Surrogate-model predictions

* hexagonal Hf(0001)/orthorhombic Al₂TiO₅(010) stack: estimated r²SCAN+rVV10 (remark: this method failed a lab check: work of separation) separation work 2.41 J m-2
* orthorhombic CoB(210)/cubic Li(100) stack: estimated r²SCAN+rVV10 separation work 2.44 J m-2
* Fm-3m Cs2TeBr6(100) on I41/a CaZnF4(001): estimated r²SCAN+rVV10 separation work 0.23 J m-2
* cubic Pd(100)/orthorhombic Mg₂PN₃(100) stack: estimated r²SCAN+rVV10 (remark: this method failed a lab check: work of separation) separation work 1.69 J m-2